Machine-learning estimates, not calculations

formula	functional	interfacial work of separation [J m-2]
PdCoO2(0001) [R-3m]/TbMg(100) [Pm-3m] interface	ML-r2SCAN+rVV10	5.8